Estimated by a model fitted to DFT

R32 Ni3Se2(10-11) on Pm-3m Ca3PN(100); ML-predicted r2SCAN+rVV10 (remark: this method failed a lab check: work of separation); work of separation 1.24 J m-2
fluorite-type DyH2 (111)/hexagonal YCu5 (0001); ML-predicted r2SCAN+rVV10; work of separation 2.07 J m-2
cubic CoAl (110)/hexagonal SrAgP (10-10); ML-predicted r2SCAN+rVV10 (remark: this method failed a lab check: work of separation); work of separation 1.25 J m-2
hexagonal Dy (0001)/rhombohedral KLaTe2 (0001); ML-predicted r2SCAN+rVV10 (remark: this method failed a lab check: work of separation); work of separation 0.62 J m-2
L10 MnPt (001)/α-W (111); ML-predicted r2SCAN+rVV10; work of separation 4.9 J m-2
cubic CoSi (110)/orthorhombic YFeO3 (100); ML-predicted r2SCAN+rVV10 (remark: this method failed a lab check: work of separation); work of separation 1.82 J m-2
hexagonal Cd (0001)/tetragonal Ba2TiSi2O8 (100); ML-predicted r2SCAN+rVV10 (remark: this method failed a lab check: work of separation); work of separation 0.49 J m-2
P63/mmc MoS2(0001) on P63mc PbI2(0001); ML-predicted r2SCAN+rVV10; work of separation 0.22 J m-2